Machine-learning estimates (not simulated directly)

Task: estimate the ML-r2SCAN+rVV10 result for amorphous Ge48Si18Se34 (remark: a learned potential made the glass).
Answer: tensile modulus 51.6 GPa

Q: What does ML-r2SCAN give for CaIrSiO6 (P-31c, #163)?
A: The bulk elastic modulus is 131 GPa.